cubic Mg4Zn3Ni12SnIr4 in No. 216
functional: ML-r2SCAN
cohesive energy: 4.3 eV/atom